CaSe in Fm-3m, no. 225, Ca hopping between interstitial positions, ion charge: 2, path: the easiest by ML-r2SCAN+rVV10 on a learned potential's paths => migration barrier 0.9 eV
NiSb2 in I4/mcm by ML-r2SCAN => compression modulus 98 GPa